A fitted model's guesses for possibly hypothetical materials (not calculations)

Calculations on Sm on Bi's site in Sr2Bi2O2Se3 (C2/m) (in the growth that favours it most) with ML-r²SCAN with HSE06 band edges (remark: further charges may be stable) yield a defect formation energy with E_F halfway between the VBM and CBM of 0.54 eV.
With ML-r²SCAN with HSE06 band edges, we obtain for Cl_O in orthorhombic Bi₂SiO₅ (Cmc2₁) (in the growth that favours it most) (remark: further charges may be stable) a defect formation energy with E_F halfway between the VBM and CBM of 2.31 eV.